Bi3Ca8H3Sr4Te6 [I4/mmm, no. 139] by ML-r²SCAN+rVV10 shifted to the HSE06 gap → n⊥c (λ = 589 nm) 3.2